Estimated by a model fitted to DFT

[ML-predicted DFT-r2SCAN] Al2O3 [C2/m], Se migration by the interstitial mechanism, θ-phase, charge +2: migration barrier = 0.68 eV
[ML-estimated DFT-HSE06] 4H-carborundum [P63mc], Cl–vacancy pair moving on the Si sublattice, q = 0: migration barrier = 5.64 eV
[ML-DFT-r2SCAN] cadmium(II) telluride (CdTe), Ti diffusing interstitially, q = +4: migration barrier = 1.33 eV
[ML-DFT-HSE06] wurtzite beryllia [P63mc], Mo diffusing interstitially, q = +2: migration barrier = 2.26 eV
[estimated DFT-r2SCAN] zinc-blende ZnS [F-43m], Ta diffusing interstitially, q = +3: migration barrier = 1.25 eV
[ML-estimated DFT-r2SCAN] LaAlO3 [R-3c], N migration by the interstitial mechanism, rhombohedral, charge +1: migration barrier = 1.63 eV
[ML-estimated DFT-r2SCAN] zircon-type hafnium orthosilicate [I41/amd], Co diffusing interstitially, q = +2: migration barrier = 0.58 eV
[ML-predicted DFT-r2SCAN] zircon-type ZrSiO4 [I41/amd], Sb diffusing interstitially, q = -1: migration barrier = 0.47 eV
[ML-estimated DFT-r2SCAN] tetragonal zirconium oxide [P42/nmc], Sb diffusing interstitially, q = +5: migration barrier = 2.97 eV
[ML-estimated DFT-r2SCAN] fluorite-type cobalt disilicide [Fm-3m], He diffusing interstitially: migration barrier = 0.28 eV
[estimated DFT-HSE06] rutile titania [P42/mnm], As diffusing interstitially, q = +1: migration barrier = 0.83 eV
[surrogate DFT-HSE06] gallium(III) arsenide (GaAs), I–vacancy pair moving on the As sublattice, q = -1: migration barrier = 3.12 eV
[ML-estimated DFT-r2SCAN] cuprite dicopper oxide [Pn-3m], As diffusing interstitially, q = -1: migration barrier = 0.64 eV
[surrogate DFT-r2SCAN] bixbyite yttrium(III) oxide [Ia-3], Se diffusing interstitially, q = 0: migration barrier = 1.01 eV